Surrogate-model predictions

{"compound": "Fm-3m Pt(100) on P42/mnm TiO2(101)", "method": "ML-r2SCAN+rVV10", "remark": "this method failed a lab check: work of separation", "work of separation [J/m²]": 1.6}
{"compound": "P4/mbm V3B2(100) grown on P6_3/mmc V2AlC(0001)", "method": "ML-r2SCAN+rVV10", "work of separation [J/m²]": 5.21}
{"compound": "Fm-3m Na2Se(110) grown on F-43m SiGe(110)", "method": "ML-r2SCAN+rVV10", "work of separation [J/m²]": 0.77}
{"compound": "Pnma PdSi(011) on I4/mmm Gd2BiO2(001)", "method": "ML-r2SCAN+rVV10", "work of separation [J/m²]": 2.41}
{"compound": "P4/mmm Ba2Nb5O9(001) grown on F-43m CuI(110)", "method": "ML-r2SCAN+rVV10", "remark": "this method failed a lab check: work of separation", "work of separation [J/m²]": 0.7}
{"compound": "Pnma Ca2Si(100) grown on P4_2/mnm SnO2(101)", "method": "ML-r2SCAN+rVV10", "work of separation [J/m²]": 2.21}
{"compound": "Im-3m V(100) grown on R-3m BaGeF6(11-20)", "method": "ML-r2SCAN+rVV10", "remark": "this method failed a lab check: work of separation", "work of separation [J/m²]": 0.96}
{"compound": "Fm-3m Pd(110) grown on I4/mmm ZrH2(112)", "method": "ML-r2SCAN+rVV10", "work of separation [J/m²]": 3.78}
{"compound": "Pm-3m SmRh(111) on F-43m InAs(110)", "method": "ML-r2SCAN+rVV10", "remark": "this method failed a lab check: work of separation", "work of separation [J/m²]": 2.18}
{"compound": "Cmce LaOS(201) grown on Fd-3m Ge(100)", "method": "ML-r2SCAN+rVV10", "work of separation [J/m²]": 1.32}
{"compound": "P6_3mc MgTe(11-20) grown on P2_1/c ZnAs2(100)", "method": "ML-r2SCAN+rVV10", "work of separation [J/m²]": 0.8}
{"compound": "P42/nmc ZrO2(101) on P-3m1 CaCd2P2(0001)", "method": "ML-r2SCAN+rVV10", "work of separation [J/m²]": 0.73}
{"compound": "P4_2/mnm CrO2(100) grown on Pm-3m LaMg(100)", "method": "ML-r2SCAN+rVV10", "work of separation [J/m²]": 4.18}
{"compound": "Fd-3m LuRh2(110) on Fm-3m TbTe(100)", "method": "ML-r2SCAN+rVV10", "work of separation [J/m²]": 2.19}
{"compound": "P-4m2 InGaAs2(001) [zincblende (100)] grown on I-42m Cu2ZnGeSe4(001)", "method": "ML-r2SCAN+rVV10", "work of separation [J/m²]": 1.02}
{"compound": "Cmcm YSi(010) grown on Pm-3m RuAl(100)", "method": "ML-r2SCAN+rVV10", "work of separation [J/m²]": 3.94}
{"compound": "P6_3/mmc Ti2AlC(0001) grown on P-4m2 AlInAs2(100) [zincblende (110)]", "method": "ML-r2SCAN+rVV10", "remark": "this method failed a lab check: work of separation", "work of separation [J/m²]": 2.81}
{"compound": "Sc(0001)/polar orthorhombic hafnia-type ZrO2(100)", "method": "ML-r2SCAN+rVV10", "remark": "this method failed a lab check: a work of adhesion's change between two substrates", "work of separation [J/m²]": 2.65}
{"compound": "P6_3/mmc Lu(10-11) grown on P6/mmm LaZn5(0001)", "method": "ML-r2SCAN+rVV10", "work of separation [J/m²]": 2.94}
{"compound": "P6_3/mmc Sr(10-10) grown on Pnnm PtGe2(110)", "method": "ML-r2SCAN+rVV10", "work of separation [J/m²]": 1.93}
{"compound": "P-3m1 Co2AlSi2(01-11) grown on Pm-3m TiRu(111)", "method": "ML-r2SCAN+rVV10", "work of separation [J/m²]": 4.26}
{"compound": "Pm-3m Mg3NF3(100) grown on R-3m KDyS2(10-14)", "method": "ML-r2SCAN+rVV10", "work of separation [J/m²]": 1.06}
{"compound": "I4/mcm CoSn2(110) grown on P6_3/mmc WB2(0001)", "method": "ML-r2SCAN+rVV10", "work of separation [J/m²]": 3.45}
{"compound": "I4/mcm Co2B(110) grown on Pm-3n Mo3Ga(100)", "method": "ML-r2SCAN+rVV10", "work of separation [J/m²]": 5.16}